Output of a DFT surrogate for real and hypothetical materials (not simulated directly):

ML-r²SCAN gives a (201)-oriented surface of rutile CoF2 (from the bulk band edges) a VBM depth below vacuum of 6.88 eV. ML-HSE predicts that a (001)-oriented surface of Sr8As2Te5 [P-1, no. 2] (from the bulk band edges) has a VBM depth below vacuum of 3.91 eV. ML-HSE predicts that a (001)-oriented surface of Al2GeS [I-42d, no. 122] (from the bulk band edges) has a VBM depth below vacuum of 5.95 eV. ML-r²SCAN predicts that the (110) surface of Ca3ZnO4 [P4/mmm] (from the bulk band edges) has a VBM depth below vacuum of 4.28 eV. ML-HSE predicts that a (111)-oriented surface of Nb2Te3O11 [P2_12_12, no. 18] (from the bulk band edges) has a VBM depth below vacuum of 7.63 eV. ML-r²SCAN predicts that a (001)-oriented surface of La2CaO4 [C2/m, no. 12] (from the bulk band edges) has a VBM depth below vacuum of 5.37 eV. ML-r²SCAN predicts that a (110)-oriented surface of CaNi2F6 [C2/c, no. 15] (from the bulk band edges) has a VBM depth below vacuum of 7.43 eV. ML-HSE predicts that a (100)-oriented surface of AgGaPbO4 [I-4, no. 82] (from the bulk band edges) has a VBM depth below vacuum of 7.63 eV. ML-HSE gives a (100)-oriented surface of Li2FeGeO4 [Pmn2_1, no. 31] (from the bulk band edges) a VBM depth below vacuum of 5.27 eV. ML-HSE predicts that a (20-1)-oriented surface of CaCdSi2O6 [C2/c, no. 15] (from the bulk band edges) has a VBM depth below vacuum of 7.47 eV. ML-r²SCAN gives a (100)-oriented surface of GaPO4 [P-43m, no. 215] (from the bulk band edges) a VBM depth below vacuum of 9.22 eV. ML-r²SCAN predicts that a (10-1)-oriented surface of LiGd2RuO6 [P2_1/c, no. 14] (from the bulk band edges) has a VBM depth below vacuum of 5.74 eV. ML-r²SCAN gives the (12-3) surface of BaIn4O7 [P1] (from the bulk band edges) a VBM depth below vacuum of 5.76 eV. ML-HSE gives a (100)-oriented surface of orthorhombic AgInS2 (from the bulk band edges) a VBM depth below vacuum of 6.56 eV. ML-r2SCAN+rVV10 predicts that a (11-20)-oriented surface of CaNb2F12 [R-3, no. 148] (from the bulk band edges) has a VBM depth below vacuum of 10.77 eV. ML-r2SCAN+rVV10 predicts that a (110)-oriented surface of NaBF4 [P4/nmm, no. 129] (from the bulk band edges) has a VBM depth below vacuum of 9.87 eV.